# Machine-learning estimates

According to ML-r2SCAN+rVV10 with HSE06 band edges, rhombohedral germanium telluride (112̄0) grown on orthorhombic Sr₃P₄ (010) has a conduction offset (film less substrate) of -0.28 eV.